Estimated by a model fitted to DFT

Compound	Method	Remark	Result
Ca(111) on HfC(110) (rock salt structure)	surrogate r2SCAN+rVV10	this method has passed no lab check, and failed one on pairs that react	ideal work of separation (W$_{sep}$) 2.98 J/m²
orthorhombic Bi$_2$SiO$_5$(110)/tetragonal BiOI(001) stack	surrogate r2SCAN+rVV10	-	separation work 0.23 J/m²
hexagonal Nb$_5$N$_6$(10$\bar{1}$0)/orthorhombic Ni$_2$Si(100) stack	surrogate r2SCAN+rVV10	-	separation work 3.77 J/m²
orthorhombic ZrO$_2$(110)/orthorhombic OsP$_2$(010) stack	surrogate r2SCAN+rVV10	-	separation work 1.36 J/m²
cubic Xe(110)/tetragonal InGaAs$_2$(112) [zincblende (110)] stack	surrogate r2SCAN+rVV10	-	separation work 0.22 J/m²
monoclinic Ni$_3$Sn$_4$(20$\bar{1}$)/tetragonal PbTiO$_3$(100) stack	surrogate r2SCAN+rVV10	this method failed a lab check: work of separation	separation work 0.92 J/m²
hexagonal Ti$_5$Si$_3$(10$\bar{1}$1)/tetragonal Nb$_3$B$_2$(100) stack	surrogate r2SCAN+rVV10	-	separation work 4.21 J/m²
cubic ScPt$_3$(111)/hexagonal Os(0001) stack	surrogate r2SCAN+rVV10	-	separation work 5.09 J/m²
tetragonal TiGa$_3$(001)/cubic HfB$_{12}$(100) stack	surrogate r2SCAN+rVV10	-	separation work 3.9 J/m²
Pd(001) in contact with IrO$_2$(100)	surrogate r2SCAN+rVV10	this method has passed no lab check, and failed one on pairs that react	ideal work of separation (W$_{sep}$) 2.49 J/m²
P21/m MoTe2(001) on Pm-3m PrMg(111)	surrogate r2SCAN+rVV10	-	separation work 1.52 J/m²
cubic CoAl(110)/orthorhombic ZrPtGe(100) stack	surrogate r2SCAN+rVV10	-	separation work 3.65 J/m²
cubic YAg(100)/orthorhombic Ca$_2$SiO$_4$(100) stack	surrogate r2SCAN+rVV10	this method failed a lab check: work of separation	separation work 1.09 J/m²
cubic PbTe(100)/tetragonal ThOS(001) stack	surrogate r2SCAN+rVV10	-	separation work 0.39 J/m²
monoclinic Nb$_2$Se(001)/TiSi$_2$(001) (Cmcm) stack	surrogate r2SCAN+rVV10	-	separation work 1.96 J/m²
tetragonal Gd$_2$BiO$_2$(001)/cubic GaAs(110) stack	surrogate r2SCAN+rVV10	this method failed a lab check: work of separation	separation work 1.77 J/m²
cubic Ag(110)/orthorhombic InS(100) stack	surrogate r2SCAN+rVV10	this method failed a lab check: work of separation	separation work 0.64 J/m²
hexagonal TaS$_2$(0001)/cubic BaMoO$_3$(100) stack	surrogate r2SCAN+rVV10	-	separation work 1.71 J/m²
tetragonal Co$_2$B(110)/cubic SrF$_2$(111) stack	surrogate r2SCAN+rVV10	this method failed a lab check: work of separation	separation work 1.19 J/m²
TaN(10$\bar{1}$1) (P$\bar{6}$m2)/orthorhombic NiSb$_2$(010) stack	surrogate r2SCAN+rVV10	-	separation work 2.65 J/m²
cubic AlP(110)/tetragonal Ga$_2$AsP(001) [zincblende (100)] stack	surrogate r2SCAN+rVV10	-	separation work 1.17 J/m²
P-31c Ti6O(0001) on P63/mmc Cr2AlC(0001)	surrogate r2SCAN+rVV10	-	separation work 5.83 J/m²
Ir(111) in contact with diamond-structured C(110)	surrogate r2SCAN+rVV10	this method failed its lab check	ideal work of separation (W$_{sep}$) 4.67 J/m²
monoclinic NbSb$_2$(001)/monoclinic ScTaO$_4$(010) stack	surrogate r2SCAN+rVV10	this method failed a lab check: work of separation	separation work 1.24 J/m²